Machine-learning estimates for materials that may not exist (not simulated directly):

ML-r2SCAN run on WFe₃Si₂ (space group Pma2, orthorhombic) finished: plasma frequency = 1.85 eV
ML-r2SCAN+rVV10 run on Y4CoSc3W4O24 (space group P1) finished: hole mass = 11.0 m_e
ML-r2SCAN run on PtPb₄/GaN(0001) interface finished: interface energy = 1.49 J/m²
an ML model of a learned potential run on amorphous Al70As30 oxide finished: density = 3.28 g/cm³